Estimates for ideal, clean interfaces

At the ML-r2SCAN+rVV10 level, bct In(110) with a cubic ZrRh3(111) overlayer shows a work of separation of 2.98 J/m².